Estimates, from a fitted model

Table. ML-estimated band gap E_g [eV].
Bi0.95La0.05Te2, 0.20
Al0.95B0.05N, 5.95
NaGa0.8Cr0.2Te2.04, 1.05
BiLa2YO6, 2.91
FeIn2O4 (Fd-3m), 1.95
Zr3Gd2Na2O10, 5.03
BiAl2LaS6, 1.90
ZnS0.25O0.75, 2.87
Sn0.51Co0.49O2, 1.65
CsZn0.04W1.96O6 (Fd-3m), 2.57
Li2GeSe3, 2.17
CsSiSF3, 5.99
AgHg2GaTe4, 0.33
NiTi0.99Si0.01O3, 2.70
ZrV0.1615Mo0.0085O2, 2.23
EuRbBr3, 2.96
YH0.08F2.92, 9.78
Y4Nb2O11 (P-1), 3.93
Ni0.8Fe0.2O, 3.43
NaSi0.94Ge0.06 (C2/c), 1.42
La3Ge2S8Br, 2.78
Lu0.2Pr0.8VO4, 3.34
Cu3NO0.3366S0.0594, 1.60
In2GeTe (I-42d), 0.37